Surrogate-model predictions

{"formula": "CoAl(110)/MoB(110) (α-MoB type) interface", "xc": "ML-predicted r2SCAN+rVV10", "remark": "this method has passed no lab check, and failed one on pairs that react", "work of separation (WoS) [J m⁻²]": 4.02}
{"formula": "Pt(111)/RbSmO2(0001) stack", "xc": "ML-predicted r2SCAN+rVV10", "remark": "this method failed a lab check: work of separation", "work of interfacial separation [J m⁻²]": 0.71}
{"formula": "CoGe2(201)/Pd3B(001) stack", "xc": "ML-predicted r2SCAN+rVV10", "work of interfacial separation [J m⁻²]": 2.68}
{"formula": "ZrPtGe(100)/PdCu3(110) stack", "xc": "ML-predicted r2SCAN+rVV10", "work of interfacial separation [J m⁻²]": 4.19}
{"formula": "InS(101)/PbSe(110) stack", "xc": "ML-predicted r2SCAN+rVV10", "work of interfacial separation [J m⁻²]": 0.5}
{"formula": "Cd(0001)/LiGaO2(010) (β-NaFeO2 type) interface", "xc": "ML-predicted r2SCAN+rVV10", "remark": "this method failed a lab check: a work of adhesion's change between two substrates", "work of separation (WoS) [J m⁻²]": 0.66}
{"formula": "YGe3(010)/LaSn3(110) stack", "xc": "ML-predicted r2SCAN+rVV10", "work of interfacial separation [J m⁻²]": 1.66}
{"formula": "P6/mmm YGa2(0001) on Pm-3m TmAu(111)", "xc": "ML-predicted r2SCAN+rVV10", "work of interfacial separation [J m⁻²]": 2.4}
{"formula": "YPt3(100)/LuRh2(100) stack", "xc": "ML-predicted r2SCAN+rVV10", "work of interfacial separation [J m⁻²]": 4.59}
{"formula": "cubic PbTiO3(110)/BaHfN2(001) stack", "xc": "ML-predicted r2SCAN+rVV10", "work of interfacial separation [J m⁻²]": 0.86}
{"formula": "ZrSiS(001)/Ti2AlN(0001) stack", "xc": "ML-predicted r2SCAN+rVV10", "work of interfacial separation [J m⁻²]": 3.14}
{"formula": "Imm2 Cu2GeTe3(121) on P4/mmm NbIr(101)", "xc": "ML-predicted r2SCAN+rVV10", "work of interfacial separation [J m⁻²]": 2.35}
{"formula": "P6/mmm ScB2(0001) on R-3m PtCoO2(01-12)", "xc": "ML-predicted r2SCAN+rVV10", "work of interfacial separation [J m⁻²]": 4.41}
{"formula": "Cu3Al(001)/GaF3(01-12) stack", "xc": "ML-predicted r2SCAN+rVV10", "remark": "this method failed a lab check: work of separation", "work of interfacial separation [J m⁻²]": 0.63}
{"formula": "Sr(111)/C(110) (diamond structure) interface", "xc": "ML-predicted r2SCAN+rVV10", "remark": "this method failed its lab check", "work of separation (WoS) [J m⁻²]": 2.59}
{"formula": "Cmcm ScGe(001) on Pm-3m YB6(111)", "xc": "ML-predicted r2SCAN+rVV10", "work of interfacial separation [J m⁻²]": 1.8}